Rough figures, taken from calculations and perturbed at random

Compound & Symmetry & Case & Theory & Remark & Result \\
\hline
ZrSiO4 & I41/amd & Y on Zr's site next to a vacancy of O & approximate DFT-HSE06 & - & ε(+1/-1) − Ev 3.96 eV \\
monoclinic hafnium oxide & P2_1/c & S–N defect pair (SO–NO) & approximate DFT-HSE06 & a level of N_O–S_O may be missing & binding energy of the complex for neutral defects (energy cost of separating the pair) 0.72 eV \\
hafnon (hafnium silicate) & - & vacancy–P defect pair (VHf–PSi) & approximate DFT-HSE06 & P_Si–v_Hf(-5) may not be converged; P_Si–v_Hf can rearrange into a lower defect & ε(-3/-5) − Ev 6.62 eV \\
wurtzite aluminum nitride & P6_3mc & K diffusing interstitially, q=+1 & approximate DFT-r2SCAN & r2SCAN's barrier changed by +0.34 eV from the smaller supercell to the larger, so it may not be converged in the cell's size & migration barrier within the (0 0 1) plane 0.83 eV \\
cubic diamond (carbon) & - & Si–Be defect pair (SiC–BeC) & approximate DFT-HSE06 & - & binding energy of the complex for (Be(C)–Si(C))^{×} from Be(C)^{×} + Si(C)^{×} (energy cost of separating the pair) 2.9 eV \\
wurtzite gallium nitride & - & Be–B defect pair (Be(i)–B(Ga)) & approximate DFT-HSE06 & - & binding energy of the complex for EF = Ev + Eg/2 (energy cost of separating the pair) 0.9 eV \\
ordered zinc blende Si0.5Ge0.5 & F-43m & Ru diffusing interstitially, q=0, unpaired electrons: 2 & approximate DFT-HSE06 & The search reached its limit of time before it had tried every likely hop, so a lower path is likelier than usual & three-dimensional migration energy 0.99 eV \\
cubic boron arsenide & F-43m & vacancy–Si defect pair (VAs–SiAs) & approximate DFT-HSE06 & Si_As–v_As(0) can rearrange into a lower defect; v_As(+1) can rearrange into a lower defect & binding energy of the complex for p-type limit, EF = Ev (energy cost of separating the pair) 0.31 eV \\
4H-silicon carbide & P6_3mc & Sc–Sc defect pair (ScSi–ScSi) & approximate DFT-HSE06 & - & binding energy of the complex for neutral defects (energy cost of separating the pair) -0.82 eV \\
tetragonal tin monoxide & P4/nmm & Hf diffusing interstitially, q=+2 & approximate DFT-HSE06 & r2SCAN's barrier changed by +0.37 eV from the smaller supercell to the larger, so it may not be converged in the cell's size; In r2SCAN a form with the displaced host atom further from the guest, or the host further rearranged, lies up to 0.5 eV below the lowest compact form & migration barrier within the (0 0 1) plane 2.07 eV \\
corundum (alumina) & - & Ca–Ca defect pair (CaAl–CaAl) & approximate DFT-HSE06 & - & ε(-1/-2) − Ev 1.74 eV \\
ordered crystalline IGZO & P2/m & W diffusing interstitially, q=+6 & approximate DFT-r2SCAN & In r2SCAN a form with the displaced host atom further from the guest, or the host further rearranged, lies up to 2.0 eV below the lowest compact form & migration barrier along [0 1 0] 1.43 eV \\
BN & F-43m & Ta migration by the interstitial mechanism, zinc-blende, charge +2, unpaired electrons: 1 & approximate DFT-r2SCAN & - & three-dimensional migration energy 2.43 eV \\
beta-silicon nitride & - & P–P defect pair (PSi–PSi) & approximate DFT-HSE06 & some electrons of P_Si–P_Si(-4) may be the host's own; P_Si–P_Si(-4) may not be converged; some electrons of P_Si(-3) may be the host's own & binding energy of the complex for (P(Si)–P(Si))′′′′ from P(Si)′′′ + P(Si)′ (energy cost of separating the pair) -0.41 eV \\
diamond cubic silicon & Fd-3m & Al-vacancy complex (VSi–AlSi) & approximate DFT-HSE06 & - & ε(0/-1) − Ev 0.21 eV \\
ordered Hf0.5Zr0.5O2 & Pc & Ga dopant on a Hf site (GaHf), alloy in an ordered configuration & approximate DFT-HSE06 & - & ε(0/-1) − Ev 1.21 eV \\
ZrO2 & P21/c & Au migration by the interstitial mechanism, monoclinic, charge -1 & approximate DFT-HSE06 & The r2SCAN search in 96 sites also met a path whose top is at only about 1.3 eV & migration barrier within the (1 0 0) plane 2.76 eV \\
fluorite-type calcium fluoride & Fm-3m & Hf diffusing interstitially, q=+2, unpaired electrons: 2 & approximate DFT-r2SCAN & - & three-dimensional migration energy 2.64 eV \\
zinc blende indium phosphide & F-43m & Ni diffusing interstitially, q=+1, unpaired electrons: 1 & approximate DFT-r2SCAN & - & three-dimensional migration energy 0.41 eV \\
β-gallium oxide & C2/m & diffusion of the Si(Ga)-V(Ga) complex, q=-2 & approximate DFT-r2SCAN & r2SCAN's barrier changed by +0.40 eV from the smaller supercell to the larger, so it may not be converged in the cell's size & migration barrier within the (1 0 0) plane 3.21 eV \\
molybdenite (molybdenum disulfide) & P6_3/mmc & W–P defect pair (WMo–PS) & approximate DFT-HSE06 & - & binding energy of the complex for EF = Ev + Eg/2 (energy cost of separating the pair) -0.46 eV \\
CuAu-type In0.5Ga0.5As & - & vacancy–Te defect pair (VIn–TeAs), alloy in an ordered configuration & approximate DFT-HSE06 & - & ε(0/-1) − Ev 0.04 eV \\
hexagonal lanthanum oxide & P-3m1 & vacancy–Zr defect pair (VLa–ZrLa) & approximate DFT-HSE06 & the host may rearrange around Zr_La–v_La(0) & ε(0/-2) − Ev 1.58 eV \\
zinc blende aluminum arsenide & F-43m & S diffusing interstitially, q=-2 & approximate DFT-HSE06 & - & three-dimensional migration energy 1.6 eV \\